Output of a DFT surrogate for real and hypothetical materials (not calculations).

[ML-r2SCAN+rVV10] orthorhombic NbB(010) deposited on orthorhombic Bi2TeO6(010) (remark: this method failed a lab check): work of separation W_sep = 4.4 J m⁻²
[ML-r2SCAN+rVV10] Ima2 Sr2In2O5(100) on R-3c Al2O3(01-12) (remark: this method failed a lab check): work of separation W_sep = 1.8 J m⁻²
[ML-r2SCAN+rVV10] C49 ZrSi2(001) deposited on hexagonal BN(0001) (remark: this method failed a lab check): work of separation W_sep = 0.4 J m⁻²
[ML-r2SCAN+rVV10] Fm-3m Mg2Si(111) on R-3m CuInO2(01-12) (remark: this method failed a lab check): work of separation W_sep = 1.1 J m⁻²
[ML-r2SCAN+rVV10] R-3m CdCN2(01-12) on Pmc21 ScAlN2(110) [wurtzite (10-10)], fit 2 (remark: this method failed a lab check): work of separation W_sep = 1.4 J m⁻²
[ML-r2SCAN+rVV10] cubic KCl(100) deposited on tetragonal BaTiO3(110) (remark: this method failed a lab check): work of separation W_sep = 0.5 J m⁻²
[ML-r2SCAN+rVV10] cubic K2SiF6(111) deposited on trigonal AlPO4(0001) (remark: this method failed a lab check): work of separation W_sep = 0.9 J m⁻²
[ML-r2SCAN+rVV10] cubic Pd13Te3(111) deposited on tetragonal AlInAs2(100) [zincblende (110)], fit 2 (remark: this method failed a lab check): work of separation W_sep = 2.2 J m⁻²
[ML-r2SCAN+rVV10] I4/mmm La2BiO2(101) on P63mc AlN(10-10) (remark: this method failed a lab check): work of separation W_sep = 1.5 J m⁻²
[ML-r2SCAN+rVV10] antifluorite Na2Te(111) deposited on trigonal La2O2S(0001) (remark: this method failed a lab check): work of separation W_sep = 0.4 J m⁻²
[ML-r2SCAN+rVV10] rhombohedral YOF(0001) deposited on hexagonal WC(10-10) (remark: this method failed a lab check): work of separation W_sep = 0.4 J m⁻²
[ML-r2SCAN+rVV10] I-42d AgAlSe2(101) on Cmce BaSiN2(010) (remark: this method failed a lab check): work of separation W_sep = 0.5 J m⁻²